Surrogate-model predictions

ML-r²SCAN+rVV10 run on cadmium telluride (CdTe) (P6₃mc), at 300 K finished: isotopically pure lattice thermal conductivity = 4.0 W/(m K)
ML-r²SCAN+rVV10 run on ordered CaSn₂Te₀.₇₅S₂.₂₅ (P321), at 300 K finished: isotopically pure lattice thermal conductivity = 0.80 W/(m K)
ML-r²SCAN+U run on Mg2FeSbSe6 (R3), at 300 K finished: isotopically pure lattice thermal conductivity = 2.54 W/(m K)
ML-r2SCAN meta-GGA run on ordered Sc₀.₂₅Al₀.₇₅N (P6₃mc), temperature: 300 finished: mean lattice thermal conductivity with one isotope of each element at 300 K by the Boltzmann equation in r2SCAN = 81 W/(m K)
ML-r2SCAN meta-GGA run on Sr₂C₃ (Fdd2), at 300 K finished: isotopically pure lattice thermal conductivity = 3.5 W/(m K)
ML-r²SCAN+U run on BiNiAlO₆ (P4₂nm), at 300 K finished: isotopically pure lattice thermal conductivity = 13.1 W/(m K)
ML-r2SCAN meta-GGA run on CsNdMgTe₃ (Cmcm) finished: mean lattice thermal conductivity with one isotope of each element at 300 K by the Boltzmann equation in r2SCAN = 0.81 W/(m K)
ML-r2SCAN meta-GGA run on LiErS₂ (R3̄m), at 300 K finished: isotopically pure lattice thermal conductivity = 2.96 W/(m K)